Q: What does ML-r2SCAN+rVV10 shifted to the HSE06 gap give for Cs₃Ru₂Cl₉ (P6₃/mmc)?
A: The ideal solar cell efficiency for a 0.5 μm thick absorber with direct absorption only is 16.2 %.

Task: estimate the ML-r2SCAN shifted to the HSE06 gap result for YInO₂S (P3m1).
Answer: ideal solar cell efficiency for a 0.5 μm thick absorber with direct absorption only 1.9 %

Task: estimate the ML-r2SCAN+U+rVV10 shifted to the HSE06 gap result for Mn2Fe4Pt3Br16Cl8 (Cm).
Answer: ideal solar cell efficiency for a 0.5 μm thick absorber with direct absorption only 17.9 %

Q: What does ML-r2SCAN+rVV10 shifted to the HSE06 gap give for CsLa₂SbTe₂ (P3̄m1)?
A: The ideal solar cell efficiency for a 0.5 μm thick absorber with direct absorption only is 18.0 %.

Task: estimate the ML-r2SCAN+rVV10 shifted to the HSE06 gap result for AgReO₂F₄ (P4̄2₁m).
Answer: ideal solar cell efficiency for a 0.5 μm thick absorber with direct absorption only 0.9 %

Q: What does ML-r2SCAN+rVV10 shifted to the HSE06 gap give for C₁₂H₁₈PbN₁₀O₁₀I₂ (P1̄)?
A: The ideal solar cell efficiency for a 0.5 μm thick absorber with direct absorption only is 0.4 %.

Q: What does ML-r2SCAN+rVV10 shifted to the HSE06 gap give for Nb₃OBrCl₆ (P3m1)?
A: The ideal solar cell efficiency for a 0.5 μm thick absorber with direct absorption only is 26.6 %.

Task: estimate the ML-r2SCAN+rVV10 shifted to the HSE06 gap result for LaH₂Br (R3̄m).
Answer: ideal solar cell efficiency for a 0.5 μm thick absorber with direct absorption only 0.6 %

Q: What does ML-r2SCAN+rVV10 shifted to the HSE06 gap give for MgSe (magnesium selenide) (F4̄3m)?
A: The ideal solar cell efficiency for a 0.5 μm thick absorber with direct absorption only is 0.6 %.

Task: estimate the ML-r2SCAN+rVV10 shifted to the HSE06 gap result for C₃I₇N₄Br (P3̄).
Answer: ideal solar cell efficiency for a 0.5 μm thick absorber with direct absorption only 5.6 %

Q: What does ML-r2SCAN+rVV10 shifted to the HSE06 gap give for Sr18H18N2O6 (P-1)?
A: The ideal solar cell efficiency for a 0.5 μm thick absorber with direct absorption only is 2.6 %.

Q: What does ML-r2SCAN+rVV10 shifted to the HSE06 gap give for Ca2HgAs2 (Cmc21)?
A: The ideal solar cell efficiency for a 0.5 μm thick absorber with direct absorption only is 26.0 %.

Task: estimate the ML-r2SCAN+rVV10 shifted to the HSE06 gap result for C₈H₈NiN₂O₆ (P2₁/c).
Answer: ideal solar cell efficiency for a 0.5 μm thick absorber with direct absorption only 0.1 %

Task: estimate the ML-r2SCAN+rVV10 shifted to the HSE06 gap result for Tl2Cu2PaS4 (I4/mmm).
Answer: ideal solar cell efficiency for a 0.5 μm thick absorber with direct absorption only 20.2 %

Q: What does ML-r2SCAN+rVV10 shifted to the HSE06 gap give for BaAgScSe₃ (Pnma)?
A: The ideal solar cell efficiency for a 0.5 μm thick absorber with direct absorption only is 16.8 %.

Q: What does ML-r2SCAN shifted to the HSE06 gap give for AgAlSi₃O₈ (P1̄)?
A: The ideal solar cell efficiency for a 0.5 μm thick absorber with direct absorption only is 0.0 %.

Q: What does ML-r2SCAN shifted to the HSE06 gap give for Y₂HfS₅ (Pnma)?
A: The ideal solar cell efficiency for a 0.5 μm thick absorber with direct absorption only is 9.9 %.

Task: estimate the ML-r2SCAN+U shifted to the HSE06 gap result for NaScVF₆ (P4₂nm).
Answer: ideal solar cell efficiency for a 0.5 μm thick absorber with direct absorption only 0.4 %

Q: What does ML-r2SCAN shifted to the HSE06 gap give for Ba₃RaZn₂Te₂O₁₂ (R3)?
A: The ideal solar cell efficiency for a 0.5 μm thick absorber with direct absorption only is 1.5 %.

Task: estimate the ML-r2SCAN shifted to the HSE06 gap result for SrRuO4 (I41/a).
Answer: ideal solar cell efficiency for a 0.5 μm thick absorber with direct absorption only 11.3 %

Q: What does ML-r2SCAN shifted to the HSE06 gap give for LaLuCu₂O₄ (R3)?
A: The ideal solar cell efficiency for a 0.5 μm thick absorber with direct absorption only is 0.3 %.

Task: estimate the ML-r2SCAN+U shifted to the HSE06 gap result for Ra₂FeTa₂O₈ (C2/c).
Answer: ideal solar cell efficiency for a 0.5 μm thick absorber with direct absorption only 1.1 %

Q: What does ML-r2SCAN+U shifted to the HSE06 gap give for Ni₃Mn₃Ru₂O₁₆ (P2₁)?
A: The ideal solar cell efficiency for a 0.5 μm thick absorber with direct absorption only is 28.7 %.

Task: estimate the ML-r2SCAN shifted to the HSE06 gap result for YCuAgBiO₄ (I222).
Answer: ideal solar cell efficiency for a 0.5 μm thick absorber with direct absorption only 7.7 %

Task: estimate the ML-r2SCAN+rVV10 shifted to the HSE06 gap result for C₉Li₁₁N₃O₂Se (Cc).
Answer: ideal solar cell efficiency for a 0.5 μm thick absorber with direct absorption only 1.6 %

Task: estimate the ML-r2SCAN+rVV10 shifted to the HSE06 gap result for Fr₂NaLaBr₆ (Fm3̄m).
Answer: ideal solar cell efficiency for a 0.5 μm thick absorber with direct absorption only 0.0 %

Task: estimate the ML-r2SCAN+rVV10 shifted to the HSE06 gap result for Cs₂AcBiS₄ (P2/m).
Answer: ideal solar cell efficiency for a 0.5 μm thick absorber with direct absorption only 3.6 %

Task: estimate the ML-r2SCAN+U shifted to the HSE06 gap result for Na₂NiP₂O₇ (P2₁).
Answer: ideal solar cell efficiency for a 0.5 μm thick absorber with direct absorption only 0.0 %

Task: estimate the ML-r2SCAN+rVV10 shifted to the HSE06 gap result for ordered Cs₀.₅Rb₀.₅PdBr₂F (Pmc2₁).
Answer: ideal solar cell efficiency for a 0.5 μm thick absorber with direct absorption only 4.5 %

Q: What does ML-r2SCAN shifted to the HSE06 gap give for Ba₂CdSe₃ (Immm)?
A: The ideal solar cell efficiency for a 0.5 μm thick absorber with direct absorption only is 12.4 %.

Q: What does ML-r2SCAN+rVV10 shifted to the HSE06 gap give for BaSb₂(PO₄)₄ (R3̄)?
A: The ideal solar cell efficiency for a 0.5 μm thick absorber with direct absorption only is 0.0 %.

Task: estimate the ML-r2SCAN shifted to the HSE06 gap result for Gd₂MgHfO₆ (P2₁/c).
Answer: ideal solar cell efficiency for a 0.5 μm thick absorber with direct absorption only 0.0 %